Output of a DFT surrogate for known or invented materials (not calculations):

ML-r2SCAN meta-GGA predicts that SrNiZn3 in Cmmm has a bulk modulus B of 62 GPa.
ML-r2SCAN meta-GGA gives a dilute Ni solute in In in I4/mmm a solution energy referenced to the solute's elemental chemical potential of 0.95 eV.